Crystal; Symmetry; System; Functional; Remark; Transition level above valence band (+1/0) [eV]
Al4C3; R-3m; tin-for-aluminum substitution (SnAl); ML-r²SCAN with HSE06 band edges; further charges may be stable; 2.17
mullite-type Bi2Al4O9; -; chlorine-for-oxygen substitution (ClO); ML-HSE06 hybrid DFT; further charges may be stable; 3.69
BaY2Si2O7F2; P-1; La on Ba's site; ML-r²SCAN with HSE06 band edges; further charges may be stable; 5.65
Ca2Cd3HgSe6; Pmm2; fluorine-for-selenium substitution (FSe); ML-r²SCAN with HSE06 band edges; further charges may be stable; 1.47
Zn2GaAgTe3Se; P-1; gallium antisite on the zinc site (GaZn); ML-HSE06 hybrid DFT; further charges may be stable; 1.49
Mg8Te7S; Cmmm; rhodium-for-magnesium substitution (RhMg); ML-r²SCAN with HSE06 band edges; further charges may be stable; 0.36
Sr3Ca2Si2N6; C2/c; strontium antisite on the calcium site (SrCa); ML-r²SCAN with HSE06 band edges; further charges may be stable; 0.13
Sr2RhTaO6; I4/m; hydrogen interstitial (H_i); ML-r²SCAN with HSE06 band edges; further charges may be stable; 2.44
BaMg2(AsO4)2; P21/c; Te on As's site; ML-HSE06 hybrid DFT; further charges may be stable; 3.88
SrBiO2Cl; Cmcm; Cl on Sr's site; ML-HSE06 hybrid DFT; further charges may be stable; 1.01
SnOS; I4/m; interstitial O; ML-HSE06 hybrid DFT; further charges may be stable; 0.82
Li2Mo2O7; P-1; oxygen vacancy (VO); ML-HSE06 hybrid DFT; further charges may be stable; 4.14
Al2S3; I41/amd; Ti on Al's site; ML-DD-RSH-CAM; further charges may be stable; 1.00
MgB2C2; Cmce; nitrogen-for-carbon substitution (NC); ML-r²SCAN with HSE06 band edges; further charges may be stable; 1.79
LaAgOS; P4/nmm; sulfur vacancy (VS); ML-DD-RSH-CAM; further charges may be stable; 1.21
RbPrS2; Fd-3m; vanadium-for-praseodymium substitution; ML-r²SCAN+rVV10 with HSE06 band edges; "further charges may be stable; 4f levels left out"; 1.13